At the ML-HSE06+SOC level, Al0.75Ga0.25Sb/MgSe0.5Te0.5 on InP(001) (remark: this method failed a lab check) shows a hole barrier from Al₀.₇₅Ga₀.₂₅Sb into MgSe₀.₅Te₀.₅ of 1.62 eV. According to ML-r2SCAN meta-GGA, monoclinic In₅PdBa [P2/c, No. 13] has a plasma frequency ωp of 4.34 eV. According to ML-r2SCAN meta-GGA, cubic Ga₃NdC [Pm3̄m, No. 221] has a plasma frequency ωp of 4.59 eV. At the ML-r2SCAN meta-GGA level, monoclinic Ti₃GeO₈ [P2/m, No. 10] shows an effective mass of holes of 1.81 m0. According to ML-r2SCAN+rVV10, Fm-3m Ag(110) on Fm-3m InTe(100) (remark: this method failed a lab check) has an interface separation energy of 1.22 J m⁻². At the ML-r2SCAN+rVV10 level, triclinic DyBa₅H₂SeO₁₁ [P1̄, No. 2] shows an E_form of -2.47 eV/atom. At the ML-r2SCAN+rVV10 level, Y6Hf5Zr6Te15H [Amm2] shows a modulus of rigidity of 50 GPa. At the ML-HSE06+D3 level, the neutral S vacancy (V_S) in rhombohedral Y₃CeLi₄S₈ [R3̄m, No. 166] (at the S-rich extreme) shows a ΔEf of 4.81 eV. According to ML-r2SCAN meta-GGA, the (001) surface of tetragonal Ru₅VSc₄ [P4/mmm, No. 123] has a surface energy of 2.16 J m⁻². At the ML-r2SCAN meta-GGA level, monoclinic Ge₅P₆ [C2/m, No. 12] (temperature: 300) shows a direction-averaged phonon thermal conductivity of the isotopically pure crystal at room temperature from the Boltzmann transport equation with r2SCAN of 25.1 W m⁻¹ K⁻¹. According to ML-r2SCAN+rVV10, 4H SiC (0001)A covered by RbTbS₂ (0001) (remark: this method failed a lab check) has an interface separation energy of 0.36 J m⁻². According to ML-r2SCAN meta-GGA, monoclinic InAu₈Ag₃ [P2/m, No. 10] has a modulus of rigidity of 22.1 GPa. At the ML-r2SCAN+rVV10 level, rhombohedral NbTeF₂ [R3̄, No. 148] shows an estimated band gap of 0.14 eV. According to ML-r2SCAN+U+rVV10, trigonal VPbKCl₆ [P312, No. 149] has a conduction-band effective mass of 8.6 m0. At the ML-HSE06 on a learned potential's paths level, Se migration by the interstitial mechanism in Bi2Se3 [R-3m] (path: the easiest) shows an Em of 0.66 eV. At the ML-r2SCAN meta-GGA level, the neutral Zr vacancy (V_Zr) in hexagonal ZrSb [P6₃/mmc, No. 194] (at the Zr-rich extreme) shows a ΔEf of 1.68 eV. According to ML-r2SCAN meta-GGA, tetragonal InPt₆Zr [P4/mmm, No. 123] has a plasma frequency ωp of 3.55 eV. According to ML-r2SCAN+rVV10, the ML WSi₂N₄/Hf (0001) interface has an unrelaxed work of separation W_sep of 0.31 J m⁻². At the ML-r2SCAN meta-GGA level, tetragonal Cr₈Si₃CS₄ [P4mm, No. 99] shows a bulk modulus B of 71 GPa. At the ML-r2SCAN+rVV10 with HSE06 band edges level, I41/amd TbAsO4(100) on R3m MoS2(0001) (remark: 4f levels left out) shows a hole barrier from TbAsO₄ into MoS₂ of -3.22 eV. At the ML-r2SCAN meta-GGA level, the interchange of one Br atom and one Se atom in monoclinic Ag₂SeBr₂ [C2/m, No. 12] (charge: 0) shows a formation energy of a close antisite pair of 1.40 eV. According to ML-r2SCAN meta-GGA, SrTi/a-HfO₂ (remark: a learned potential made the glass; this method failed a lab check) has an effective metal work function of 3.26 eV. According to ML-r2SCAN with HSE06 band edges, VGe2 on Si(111), with segregated H (remark: this method failed a lab check) has an electron injection barrier of 0.49 eV. According to ML-r2SCAN meta-GGA, amorphous Hf84Ga9Ti7 oxide (remark: a learned potential made the glass) has a static dielectric constant ε0 of 19.0. According to ML-r2SCAN+rVV10, the (10-14) surface of Ca2LaSb2 [P-3m1] has a work function φ of 3.08 eV. At the ML model of the study of adsorption in HSE06 (starting from r2SCAN's structures) level, the (010) surface of Ca2HgAs2 [Cmc21] shows an E_ads(O) from HSE06 of 0.22 eV. According to ML-r2SCAN meta-GGA, cubic MnTa₁₈Ti₈ [Im3̄m, No. 229] has a modulus of rigidity of 47.4 GPa. According to ML-r2SCAN meta-GGA, CaSb/a-HfSiO₄ (remark: a learned potential made the glass; this method failed a lab check) has an effective metal work function of 3.75 eV. According to ML-r2SCAN with HSE06 band edges, a Li substitutional on Mg (Li_Mg) in rhombohedral PtMgSr₃O₆ [R3̄c, No. 167] (remark: further charges may be stable) has a (0/-) CTL above the VBM of 0.92 eV. According to ML-r2SCAN meta-GGA, Lu2Fe11Mo6Pb5C3 [C2/m] has a modulus of rigidity of 44.6 GPa. At the ML-r2SCAN meta-GGA level, the (131) surface of monoclinic MoHf₂C₃ [C2/m, No. 12] shows a surface energy of 1.59 J m⁻². At the ML-r2SCAN meta-GGA level, orthorhombic Cu₃Ba₃Si₈Sb₂O₂₅ [Cmcm, No. 63] shows an effective mass of holes of 16.3 m0.